Surrogate-model predictions for real and hypothetical materials (not calculations):

[ML-DFT (r2SCAN)] TiIr–ZnSe(001) interface: interface energy = 0.60 J/m²
[ML-r²SCAN+U] NiFe2O4 (Fd-3m), (110) surface, from the bulk band edges: ionization energy = 6.00 eV
[ML-r²SCAN+rVV10] PdSe5Zn6 (C2/m, #12): formation energy = -0.57 eV/atom
[ML-DFT (r2SCAN)] ordered Si0.5Ge0.5 (P21/m, #11), (010) slab: surface energy = 1.22 J/m2